About these data: all values are estimated by a machine-learned model of the named method and are neither calculated nor measured. Some random noise has been added.

When one Re atom in place of a host W atom immediately neighbouring the Cl_Se substitutional defect in monolayer WSe2 is treated with estimated HSE06, the pair binding strength (energy by which the neutral pair lies below its separate neutral constituents) is 1.8 eV.
Estimated HSE06 | an interstitial Al atom next to P on the Sc sublattice in Sc2O3 (Ia-3) | neutral complex binding energy | about 2.9 eV
For O substituting for N and Ga occupying one B site on neighbouring sites in bulk hexagonal BN, the estimated HSE06 binding energy (neutral pair relative to its separate neutral parts, positive if bound) is 2.10 eV.
As for a single W interstitial and interstitial H on neighbouring sites in α-Al2O3, the binding energy (energy released when two neutral defects form a neutral pair) with estimated HSE06 comes out at about 1.9 eV.
Question: For In0.5Ga0.5As, with In and Ga in alternate (001) planes (the real alloy is mostly random) with Ca occupying one Ga site sitting right next to Si substituting for Ga, what is the neutral-state binding energy in estimated HSE06? Answer: 1.1 eV.
We report the estimated HSE06 defect-pair binding energy (all species neutral, positive for attraction) for the nearest-neighbour pair of S substituting for O and Ca at a site normally held by Zr in zircon, ZrSiO4 as 1.2 eV.
Modelling O substituting for F adjacent to Bi occupying one F site in fluorite CaF2 (remark: all defects neutral) with estimated HSE06, one finds that the defect-defect binding energy is 2.31 eV.
With exchange and correlation described by estimated HSE06, the defect-pair binding energy (all species neutral, positive for attraction) for interstitial Cl adjacent to an extra S atom between lattice sites in La2O3 (P-3m1) is about 0.7 eV.
For the binding energy (neutral pair relative to its separate neutral parts, positive if bound) for Si at a site normally held by O and F on the O sublattice side by side in SnO, the estimated HSE06 value is 0.4 eV.
The estimated HSE06 value of the neutral-pair binding energy for Ag at a site normally held by Zn with the Ru_i defect as its nearest neighbour in zinc-blende ZnS is 3.3 eV.
The estimated HSE06 functional places the pairing energy (isolated neutral defects minus neutral pair, positive if bound) for a pair of adjacent defects in polar orthorhombic HfO2 comprising P substituting for Hf and an extra Nb atom between lattice sites at 3.9 eV.
